README: all listed values are machine-learned estimates of what the stated method would give and should not be cited as calculations or measurements. Some random noise has been added.

Modelling the H–Zn complex (H_O–Znᵢ) in rutile (titania) with estimated HSE06, one finds that the Eb (neutral pair from neutral constituents, > 0 is attractive) is about 1.46 eV.
With exchange and correlation described by estimated HSE06, the binding energy (positive if they attract) (between neutral defects) for a missing Ti atom paired with an interstitial Hf atom in rutile (titania) is 9.5 eV.
[estimated HSE06] The binding energy (positive if they attract) (between neutral defects) for a Ca_La-V_O pair in A-La2O3 is about 3.72 eV.
In estimated HSE06, the binding energy (positive if they attract) (between neutral defects) associated with the (N_O–Hf_i) defect complex in cuprite (Cu2O) is 1.6 eV.
Note on a Bi–Ca defect pair (BiO–CaZr) in baddeleyite (zirconium(IV) oxide): pairing energy for neutral pair from neutral constituents (positive = bound) with estimated HSE06 is 2.4 eV.
Estimated HSE06 predicts the E_b for neutral pair from neutral constituents (positive means attraction) for a pair made of a substitutional Bi impurity at the N site and a substitutional C impurity at the N site (Bi_N–C_N) in boron nitride (F-43m) to be 2.65 eV.
